Estimated by a model fitted to DFT

According to ML-predicted r2SCAN+rVV10, Rh(111) on ReB2(11−20) (rhenium diboride structure) (remark: this method has passed no lab check, and failed one on pairs that react) has a W_sep of 5.24 J/m^2.
At the ML-predicted r2SCAN+rVV10 level, hexagonal NbB2(10-11) covered by C15 ZrW2(110) shows a W_sep of 4.5 J/m^2.